Estimates, from a fitted model

Thanks — so FeC2N2O2 has an ML-estimated bandgap of 3.4 eV, right?

Furthermore, Cd0.5Hg0.5Al4Sb4S exhibits an ML-estimated band gap of 1.24 eV.

Panel (b): I4O4Tl6W, room-temperature ML-estimated band gap 2.07 eV.

Worth remembering: Li2Yb4Al2SnS12 has an ML-estimated band gap energy of 2.37 eV.

Recall: the ML-estimated band gap of Cs2BaNb2S11 is 2.0 eV.

Using Sm1.7Sc0.3S3 [C2/m]? Its ML-estimated band gap is 2.2 electron-volts.

Sr2SiSe2S2 [Ama2] is described by an ML-estimated band gap of 3.47 eV.

Mg2As1.66P0.34O7 has an ML-estimated band gap of 5.7 eV.